Output of a DFT surrogate for possibly hypothetical materials.

junction between Al$_x$Ga$_{1-x}$P (x = 0.3125) and In$_{0.1875}$Al$_{0.3125}$Ga$_{0.5}$As, coherently strained to (001)-oriented GaAs by ML-HSE06+SOC (remark: this method failed a lab check) => hole barrier from the first layer into the second -0.38 eV
amorphous Co64Nb18B11Zr7 by ML-DFT (r2SCAN) (remark: a learned potential made the glass) => formation energy -0.02 eV/atom
In0.75Al0.25P/GaP on GaAs(110) by ML-HSE06+SOC (remark: this method failed a lab check) => hole barrier from the first layer into the second -0.11 eV
ScGe on Cd2SeTe(110) by ML-r2SCAN with HSE06 band edges (remark: this method failed a lab check) => electron barrier -0.29 eV
Mg$_2$(BO$_3$)Br in P321, Pd on the O site (Pd$_{O}$) by ML-DD-RSH-CAM (remark: further charges may be stable) => transition level above valence band (0/-1) 6.02 eV
CaPd$_2$Ag$_2$V$_7$ in R$\bar{3}$m by ML-DFT (r2SCAN) => energy of formation -0.01 eV per atom
SiSeS in C2/m, Cl on Se's site by ML-DD-RSH-CAM (remark: further charges may be stable) => transition level above valence band (0/-1) 3.19 eV
KPr(SeO4)2 in P21/c, (010) surface, from the bulk band edges by ML-DFT (r2SCAN) (remark: 4f levels left out) => ionization potential 7.96 eV
BiSc$_2$TaO$_8$ in Cmmm, at 300 K by ML-DFT (r2SCAN) => isotopically pure lattice thermal conductivity 12.6 W/(m K)
BeZnSn$_2$As$_4$ in I$\bar{4}$, vacant As site (Vac$_{As}$) by ML-hybrid DFT (HSE06) (remark: further charges may be stable) => transition level above valence band (+1/0) 0.21 eV
Be$_3$Sb deposited on a-Al$_2$O$_3$ by ML-DFT (r2SCAN) (remark: a learned potential made the glass; this method failed a lab check) => effective work function 3.60 eV
PaOBr$_3$(10$\bar{1}$) (C2/m)/W(110) (Im$\bar{3}$m), fit 3 by ML-r2SCAN+rVV10 (remark: this method failed a lab check) => work of separation 1.05 J/m²
junction between In$_x$Ga$_{1-x}$As (x = 0.5) and Al$_x$Ga$_{1-x}$Sb (x = 0.4375), coherently strained to (110)-oriented CdSe by ML-HSE06+SOC (remark: this method failed a lab check) => hole barrier from the first layer into the second -0.32 eV
Zr (zirconium) in P6/mmm, dilute-limit Ti incorporation by ML-DFT (r2SCAN) => heat of solution from its element 0.26 eV
KGd(NH$_2$)$_4$ in C2/c by ML-DFT (r2SCAN) => hole mass 6.2 m_e
a-Ta$_2$O$_5$-SiO$_2$-ZrO$_2$-TiO$_2$ (22.7 mol% Ta$_2$O$_5$, 19.6 mol% ZrO$_2$ and 13.5 mol% TiO$_2$, balance SiO$_2$) by ML-r2SCAN with HSE06's shift (remark: a learned potential made the glass; this method failed a lab check) => estimated Tauc gap 4.67 eV